A fitted model's guesses for real and hypothetical materials (not simulated directly):

ML-r²SCAN run on monoclinic BeCu2Sn3PbO12 in P2_1, No. 4 finished: ε_∞ = 7.41
ML-r2SCAN+U and HSE06 run on tetragonal Cu4OF6 in P4_2/nmc, No. 137 finished: ε_∞ = 2.78
ML-HSE run on CuWNF5 in Cm finished: ε_∞ = 2.61
ML-r²SCAN run on tetragonal CsSeH in I4/m, No. 87 finished: optical dielectric constant calculated with r2SCAN = 3.34
ML-HSE run on Mg12BeS13 in R3 finished: ε_∞ = 3.90
ML-r2SCAN+U and HSE06 run on orthorhombic Mg2HfV2O6 in Pnma, No. 62 finished: ε_∞ = 4.19
ML-HSE run on monoclinic Sr2SiSe3S in P2_1/m, No. 11 finished: ε_∞ = 4.97
ML-r²SCAN run on cubic Cd3BeTe4 in P-43m, No. 215 finished: ε_∞ = 7.42
ML-r²SCAN run on monoclinic FeCd3(CN2)2F5 in Cm, No. 8 finished: optical dielectric constant calculated with r2SCAN = 3.58
ML-HSE run on monoclinic Y2HfNi4SnO11 in P2_1/c, No. 14 finished: ε_∞ = 4.23
ML-r²SCAN run on NaScO2 in R-3m finished: ε_∞ = 3.55
ML-r²SCAN run on monoclinic BaNaIn3Te2O12 in P2/c, No. 13 finished: ε_∞ = 3.76
ML-r²SCAN run on orthorhombic SrTeO4 in Pbcn, No. 60 finished: ε_∞ = 3.14
ML-HSE run on MgCr2F12 in P-1 finished: ε_∞ = 2.53
ML-HSE run on BaCoO2 in I-42d finished: ε_∞ = 4.16
ML-HSE run on CoSn(SO4)2 in P-1 finished: ε_∞ = 3.16
ML-r²SCAN run on rhombohedral La2O3 in R-3m, No. 166 finished: ε_∞ = 4.41
ML-HSE run on triclinic Rb2CaCd2S4 in P-1, No. 2 finished: ε_∞ = 4.10
ML-r²SCAN run on orthorhombic GaCrTe3 in Pnma, No. 62 finished: optical dielectric constant calculated with r2SCAN = 10.6
ML-r²SCAN run on trigonal KTeF5 in P321, No. 150 finished: ε_∞ = 2.14
ML-r²SCAN run on PbTeF6 in P21/c finished: ε_∞ = 2.85
ML-HSE run on orthorhombic Y2NiO4 in Cmce, No. 64 finished: ε_∞ = 4.25
ML-r²SCAN run on C8H7N5O2 in P-1 finished: ε_∞ = 3.07
ML-HSE run on C7H8BBrO3 in P-1 finished: ε_∞ = 2.78
ML-r²SCAN run on cubic Si53O in F-43m, No. 216 finished: optical dielectric constant calculated with r2SCAN = 12.0
ML-HSE run on monoclinic Cd2InB4RuF22 in C2/c, No. 15 finished: ε_∞ = 2.10
ML-HSE06, on the structure from r2SCAN run on orthorhombic Sb2O5 in Pbam, No. 55 finished: optical dielectric constant ε_∞ calculated with HSE06 = 3.92
ML-HSE run on trigonal Si3N4 in P31c, No. 159 finished: ε_∞ = 3.92
ML-r2SCAN and r2SCAN+rVV10 run on triclinic BaSr2CaO4 in P1, No. 1 finished: ε_∞ = 3.66
ML-HSE06, on the structure from r2SCAN+rVV10 run on monoclinic K6CuSb3PtS9 in P2_1/c, No. 14 finished: optical dielectric constant ε_∞ calculated with HSE06 = 4.68
ML-HSE run on NdMg2SbO6 in P21/c finished: ε_∞ = 3.51
ML-r²SCAN run on monoclinic KLiCrO4 in P2_1/c, No. 14 finished: ε_∞ = 2.70